Output of a DFT surrogate for materials that may not exist (not first-principles results):

compound; symmetry; case; functional; γ_surf [J m⁻²]
Ca2ThIr2; I4/mmm; (001) facet; ML-r²SCAN; 0.46
BeZr2SiTe2; P-4m2; (001) facet; ML-r²SCAN; 0.06